ML-r2SCAN meta-GGA gives the (1 1 3) surface plane of lead strontium hafnium oxide (PbSr3Hf4O12) (space group P4/mmm) a surface energy of 1.30 J/m2.